Calculated results with some random noise added

approximate HSE06 predicts that Nb on Hf's site next to interstitial O in monoclinic HfO2 (P21/c) (remark: Nb_Hf–O_i(+1) is lower with its parts further apart) has a transition level above valence band (+1/-1) of 1.53 eV.